Approximate values: calculated results with some random noise added.

Using approximate r2SCAN+rVV10 with HSE06 band edges, we find that the valence-band edge of Cu3TaS4 above that of Cu2CdSnTe4 for P-43m Cu3TaS4(110) on I-42m Cu2CdSnTe4(101) is about -1.07 eV.
Here the φBn for the Zr5Si3/Si(100) interface, with segregated Li (remark: this method failed its lab check) is given by approximate r2SCAN with HSE06 band edges as 0.3 eV.
For a magnesium dopant on a silicon site complexed with a silicon monovacancy (Mg(Si)–V(Si)) in 4H-SiC (P6_3mc) (remark: Mg_Si–v_Si(+2) can rearrange into a lower defect; Mg_Si–v_Si can rearrange into a lower defect; at or just beyond a band edge in HSE06), we find the approximate DFT-r2SCAN (1+/2+) CTL above the VBM to be about 0.16 eV.
Our approximate r2SCAN+rVV10 estimate of the work of adhesion W_adh for rigid separation for a Re(0001) contact to single-layer MoS2 is about 2.1 J m⁻².
For the Eb for neutral pair from neutral constituents (energy cost of separating the pair) for a beryllium dopant on a gallium site complexed with a carbon dopant on an arsenic site (Be(Ga)–C(As)) in zinc-blende GaAs, the approximate DFT-HSE06 value is -0.65 eV.
Based on approximate DFT-r2SCAN, the E(dopant in Al0.25Ga0.75As) − E(dopant in GaAs) for Be in place of Al or Ga at the interface of Al0.25Ga0.75As on GaAs(001) (1.56×10¹⁴ per cm²) is estimated at 0.04 eV.
In approximate DFT-r2SCAN, the upper limit of the migration energy for three-dimensional diffusion associated with P migration by the interstitial mechanism in Al2O3 (C2/m, θ-phase, charge +5) (remark: r2SCAN's barrier changed by +0.41 eV from the smaller supercell to the larger, so it may not be converged in the cell's size; In r2SCAN a form with the displaced host atom further from the guest, or the host further rearranged, lies up to 0.6 eV below the lowest compact form) is about 4.08 eV.
